Task: estimate the ML-r²SCAN+D3 result for amorphous Ge–Sb–S (26 at.% Ge, 25 at.% Sb and 49 at.% S) (remark: a learned potential made the glass).
Answer: formation energy per atom -0.16 eV atom⁻¹

Task: estimate the ML-HSE06 result for C on O's site in MgO (Fm-3m) (remark: further charges may be stable).
Answer: (−1/0) CTL above the VBM 3.75 eV

Task: estimate the ML-r²SCAN on a learned potential's paths result for oxygen interstitial migration in OTi2 (P-3m1) (path: the easiest).
Answer: Em 1.88 eV

Task: estimate the ML-r2SCAN result for the (001) facet of O8Ta2W (Cm).
Answer: ionization energy 8.22 eV

Q: What does ML-r2SCAN give for CrGa15Rh2Ru18 (Pm)?
A: The free-carrier plasma frequency is 3.92 eV.

Task: estimate the ML model of the study of a defect (r²SCAN, against HSE06's band edges) result for Ni_B in zinc-blende BN (remark: further charges may be stable).
Answer: ΔEf of the defect at midgap under optimal growth conditions for its formation 5.71 eV

Task: estimate the ML-HSE06 result for Hf2O7Tm2 (C2/m) (remark: 4f levels left out).
Answer: estimated E_gap 5.88 eV

Q: What does ML-HSE06+SOC give for the junction between In0.625Ga0.375As0.5625P0.4375 and In0.25Al0.75As0.75Sb0.25, strained to Ge (110) (remark: this method failed a lab check)?
A: The VBO (In0.625Ga0.375As0.5625P0.4375 relative to In0.25Al0.75As0.75Sb0.25) is -0.17 eV.

Task: estimate the ML-HSE06 result for AgBiS2 (P-3m1).
Answer: estimated E_gap 1.11 eV

Q: What does ML-PBEsol+SOC give for HfVSi (P4/nmm)?
A: The intrinsic resistivity at 300 K is 17.8 micro-ohm cm.

Task: estimate the ML-r2SCAN result for BeP2Sn (P-4m2).
Answer: rigidity modulus 54 GPa

Task: estimate the ML-r2SCAN result for OSi5Ti6 (C2/m).
Answer: bulk modulus 155 GPa

Task: estimate the ML-r²SCAN+rVV10 result for SeTe (P2_12_12_1) (remark: without LO-TO splitting).
Answer: maximum zone-center phonon frequency (no LO-TO splitting) 213 cm⁻¹

Task: estimate the ML-HSE06 result for Mo2O5Sr2 (C2/c).
Answer: electronic contribution to the dielectric constant 5.42

Q: What does ML-r2SCAN give for AgInSe4Si (I-4) (temperature: 300)?
A: The isotropic average of the lattice thermal conductivity tensor at room temperature without isotopic disorder (phonon Boltzmann equation, r2SCAN meta-GGA) is 1.85 W/m·K.

Q: What does ML-HSE06+SOC give for the junction between InGaAs (In fraction 0.5) and In0.5Al0.5As0.625Sb0.375, strained to In0.375Ga0.625As (110) (remark: this method failed a lab check)?
A: The CBO (In0.5Al0.5As0.625Sb0.375 relative to In0.5Ga0.5As) is 0.55 eV.

Q: What does ML-HSE06 give for MgSnN2 (P4/m)?
A: The estimated E_gap is 2.22 eV.

Q: What does ML-HSE06 give for CuIrS4 (P21/c)?
A: The estimated E_gap is 0.04 eV.

Q: What does ML-r2SCAN give for MnSi/Cd2SeTe(001)?
A: The energy per unit interface area is 2.06 J/m².

Task: estimate the ML-r2SCAN result for the (112) facet of C2OsTh (P4_1).
Answer: E_surf 1.55 J/m²

Task: estimate the ML-r²SCAN+rVV10 result for amorphous C33H61Si6 at 2.018 g/cm³ (remark: a learned potential made the glass).
Answer: formation energy per atom -0.08 eV atom⁻¹

Q: What does ML-r²SCAN+rVV10 give for amorphous In3Te91Se6 (remark: a learned potential made the glass)?
A: The formation energy per atom is 0.09 eV atom⁻¹.

Task: estimate the ML-r²SCAN, quasi-harmonic to first order result for Nd3Y2Ga23Fe3 (P2/m).
Answer: mean linear thermal expansion coefficient at room temperature from r2SCAN 15.1 ×10⁻⁶ K⁻¹

Q: What does ML-HSE06 on a learned potential's paths give for platinum interstitial migration in GaNPtS (Pbca) (ion charge: 2, path: the easiest)?
A: The Em is 0.93 eV.